Mn3Al2O8 [P-421m] by ML-r²SCAN+U -> maximum integrated spin magnetization within an atomic sphere 3.42 μB
C4H8Cl2O2Sn [P21/c, No. 14] by ML-r²SCAN+rVV10 -> splitting of the top two valence bands 0.000 eV
BaGa2Fe2O7 [Cmcm, No. 63] by ML-r2SCAN meta-GGA -> hole Fröhlich coupling constant 7.3
MgP2H6C4N6O8 [P21/m] by ML-r²SCAN with spin–orbit coupling -> spin-splitting energy ΔE (CB) 0.0 meV
CoMo2Te4 [C2/m, No. 12] by ML-r2SCAN meta-GGA -> saturation magnetisation μ_0M_s 0.003 T
UTeO4 [I41/a, No. 88] by ML-r²SCAN+U and HSE06 -> n 2.26
Pr7Zn6Ag2Pt7Au15 [P212121] by ML-r2SCAN meta-GGA -> reflectance at 450 nm 47.7 %
Ti3Zr3NiAl2 [P-62m, No. 189] by ML-r2SCAN meta-GGA -> ρλ product along the least favorable axis 40.7 ×10⁻¹⁶ Ω m²
Y4PbSiC2 [P-6m2, No. 187] by ML-r2SCAN meta-GGA -> unscreened Drude ħω_p 4.12 eV
LaTi4Co7Si5 [P42/mmc, No. 131] by ML-r2SCAN meta-GGA -> resistivity–mean free path product (ρλ) 35.4 ×10⁻¹⁶ Ω m²
film of niobium phosphide (001) on Si2CN4 (100) by ML-r²SCAN+rVV10 -> shortest interatomic distance across the interface 2.13 angstrom
CsGdSe2 [R-3m, No. 166], at T = 300 K by ML-r²SCAN+rVV10 -> lattice heat diffusivity 2.36 mm²/s